Machine-learning estimates, not calculations

{"compound": "α-Al2O3", "system": "+3 state of Sb interstitial", "method": "estimated HSE06", "migration barrier [eV]": 2.98}